Estimated by a model fitted to DFT

Q: What does ML-predicted hybrid DFT (HSE06) give for the nitrogen-hafnium pair (N<sub>i</sub>–Hf<sub>Ga</sub>) in gallium nitride (remark: shallow levels aren't counted)?
A: The transition level ε(2+/1+) measured from the VBM is 0.93 eV.

Task: estimate the surrogate hybrid DFT (HSE06) result for the nitrogen-chlorine pair (N<sub>O</sub>–Cl<sub>O</sub>) in magnesium oxide (remark: shallow levels aren't counted).
Answer: transition level ε(2+/1+) measured from the VBM 0.83 eV